Estimated by a model fitted to DFT

Within ML-predicted r²SCAN+rVV10, monoclinic Pd5B2(100)/cubic YbHg(110) is found to have a work of separation of 3.3 J/m². Within ML-predicted r²SCAN+rVV10, tetragonal Ta2Se(001)/cubic CuI(110) (remark: this method failed a lab check: work of separation) is found to have a work of separation of 0.3 J/m². Within ML-predicted r²SCAN+rVV10, Pm-3m LaZn(110) on Fd-3m Si(110) (remark: this method failed a lab check: work of separation) is found to have a work of separation of 2.8 J/m². Within ML-predicted r²SCAN+rVV10, R-3m Sb(0001) on I4/mmm WSi2(101) is found to have a work of separation of 0.9 J/m². cubic YAg(110)/rhombohedral Zr3O(10-11) was studied in ML-predicted r²SCAN+rVV10, where its work of separation equals 2.6 J/m². Within ML-predicted r²SCAN+rVV10, tetragonal Ir3Si(110)/hexagonal Cr2AlC(0001) is found to have a work of separation of 6.1 J/m². Within ML-predicted r²SCAN+rVV10, cubic Th(110)/orthorhombic Cu2SnTe3(010) is found to have a work of separation of 2.6 J/m². hexagonal Re(0001)/trigonal PbSb2O6(10-11) was studied in ML-predicted r²SCAN+rVV10 (remark: this method failed a lab check: work of separation), where its work of separation equals 2.2 J/m². Within ML-predicted r²SCAN+rVV10, tetragonal ZnSb2O6(100)/cubic SiC2N4(100) is found to have a work of separation of 1.3 J/m². orthorhombic V2C(010)/orthorhombic CuTe(001) was studied in ML-predicted r²SCAN+rVV10, where its work of separation equals 1.7 J/m². Within ML-predicted r²SCAN+rVV10, Fd-3m HfW2(100) on P-31c Ti3O(10-11) is found to have a work of separation of 5.3 J/m². Within ML-predicted r²SCAN+rVV10, cubic La(100)/W(110) (Im-3m) is found to have a work of separation of 3 J/m². Within ML-predicted r²SCAN+rVV10, cubic ScPd3(110)/tetragonal TaNi2(110) is found to have a work of separation of 4.1 J/m². Within ML-predicted r²SCAN+rVV10, P63mc AlN(10-10) on C2/m MgV2O6(001) is found to have a work of separation of 1.7 J/m². Ti(0001) on Ta2O5(110) (B-type pentoxide structure) was studied in ML-predicted r²SCAN+rVV10 (remark: this method failed a lab check: a work of adhesion's change between two substrates), where its work of separation equals 3.1 J/m². Within ML-predicted r²SCAN+rVV10, TaN(10-10) (P-6m2)/cubic NbC(100) is found to have a work of separation of 1.1 J/m². hexagonal Ru(10-10)/hexagonal ZnO(11-20) was studied in ML-predicted r²SCAN+rVV10 (remark: this method failed a lab check: work of separation), where its work of separation equals 2 J/m². Pm-3m NbRh3(100) on Ibam SiSe2(110) was studied in ML-predicted r²SCAN+rVV10 (remark: this method failed a lab check: work of separation), where its work of separation equals 1.9 J/m². TiSi2(010) (Cmcm)/orthorhombic AgCuS(010) was studied in ML-predicted r²SCAN+rVV10 (remark: this method failed a lab check: work of separation), where its work of separation equals 2 J/m². orthorhombic SrNbO3(010)/tetragonal ZnAl2Se4(001) was studied in ML-predicted r²SCAN+rVV10 (remark: this method failed a lab check: work of separation), where its work of separation equals 1.4 J/m². the W(110)/SrSnO3(001) interface was studied in ML-predicted r²SCAN+rVV10 (remark: this method failed a lab check: a work of adhesion's change between two substrates), where its work of separation equals 3.2 J/m². cubic LaRh2(111)/hexagonal ZrB2(10-11) was studied in ML-predicted r²SCAN+rVV10, where its work of separation equals 3.1 J/m². cubic CuS2(100)/tetragonal CaMoO4(001) was studied in ML-predicted r²SCAN+rVV10 (remark: this method failed a lab check: work of separation), where its work of separation equals 0.3 J/m². cubic ScPdSb(100)/tetragonal MgF2(110) was studied in ML-predicted r²SCAN+rVV10, where its work of separation equals 0.7 J/m². cubic CoAl(110)/cubic ZrMo2(110) was studied in ML-predicted r²SCAN+rVV10, where its work of separation equals 4.2 J/m². cubic SrMg(110)/cubic Au(110) was studied in ML-predicted r²SCAN+rVV10, where its work of separation equals 2.8 J/m². Within ML-predicted r²SCAN+rVV10, cubic BaMoO3(100)/cubic Fe(110) is found to have a work of separation of 2.8 J/m². cubic YZn(110)/cubic ZnRh2O4(110) was studied in ML-predicted r²SCAN+rVV10 (remark: this method failed a lab check: work of separation), where its work of separation equals 4.6 J/m². rhombohedral NaHF2(01-12)/hexagonal MoS2(0001) was studied in ML-predicted r²SCAN+rVV10, where its work of separation equals 0.2 J/m². cubic RhSi(111)/trigonal ZrTe2(0001) was studied in ML-predicted r²SCAN+rVV10, where its work of separation equals 1.5 J/m². Within ML-predicted r²SCAN+rVV10, tetragonal Sn(101)/hexagonal Y5Ge3(10-10) is found to have a work of separation of 2.2 J/m². the Zn(0001)/Ti-terminated PbTiO3(100) interface was studied in ML-predicted r²SCAN+rVV10 (remark: this method failed a lab check: a work of adhesion's change between two substrates), where its work of separation equals 0.7 J/m².